Within ML-r²SCAN, rhombohedral Ni7Sn8Bi2Pd2Pt [R3m] is found to have a resistivity times mean free path of 14.0 ×10⁻¹⁶ Ω m².

Within ML-r²SCAN, ErNiB4 [Pbam] is found to have an interband ε2 (1 eV) of 24.4.